Predictions of a model fitted to DFT for materials that may not exist (not simulated directly).

Crystal; Symmetry; System; Functional; Remark; Result
Ba3AlP3(401) slab; Cmce; -; ML-r2SCAN; -; ionisation energy 2.7 eV
Sc5In(130) slab; Cmcm; -; ML-r2SCAN; -; work function 3.4 eV
Zn8Se7S; F-43m; Fe on Zn's site; ML-r2SCAN with HSE06 band edges; further charges may be stable; charge-state transition level (0/−) referenced to the VBM 2.5 eV
Sr3TeSe3S(010) slab; Pc; from the bulk band edges; ML-r2SCAN; -; ionisation energy 4.3 eV
Bi2Ge4Se7; P-3; -; ML-HSE06; -; predicted electronic band gap 0.8 eV
Gd2BeZrO6; R3; -; ML-HSE06; -; total (electronic + ionic) dielectric constant 21
Bi2Al2S5(0001) slab; P-3m1; -; ML-rev-vdW-DF2; -; work function 5.1 eV
Si2(CN2)N2; P1; -; ML-r2SCAN; -; electronic part of the relative permittivity (εel) 3.2